| formula | space group | system | functional | remark | result |
|---|---|---|---|---|---|
| monoclinic Bi2W3O12 | P21/c | antisite Bi on the W sublattice, growth conditions giving the lowest defect formation energy | ML-r²SCAN with HSE06 band edges | further charges may be stable | defect formation energy E^f for a mid-gap Fermi level 2.61 eV |
| orthorhombic Ce2OSb2 | Cmc21 | (100) surface, from the bulk band edges | ML-r²SCAN | - | IP 3.70 eV |